amorphous Ti61La39 oxide | ML-r2SCAN+rVV10 (remark: a learned potential made the glass) | mass density 5.02 g/cm3
platinum(001) on an orthorhombic perovskite-type yttrium orthoaluminate (100) substrate | ML-r2SCAN+rVV10 with HSE06 band edges | Schottky barrier height for electrons 4.04 eV
CuPd(110) on ZrC(001) (rock salt structure) | ML-r2SCAN+rVV10 (remark: this method failed a lab check) | ideal work of separation (W_sep) 2.80 J/m2
Ba2EuNbO6 [C2/m] | ML-DFT (r2SCAN) | bulk modulus 134 GPa
Zr2Pd/6H-SiC(000-1) | ML-r2SCAN with HSE06 band edges (remark: this method failed a lab check) | Schottky barrier height for electrons 0.96 eV
Ba1 Ge2 Ni2 [Cmcm, #63] | ML-DFT (r2SCAN) | predicted E_gap 0.00 eV
Al1 N2 S1 Ti4 [P-6m2, #187], (0001) surface plane | ML-DFT (r2SCAN) | work function Φ 4.98 eV
Cd1 Mg1 P4 Zn2 [P21, #4] | ML-DFT (r2SCAN) | bulk modulus 72 GPa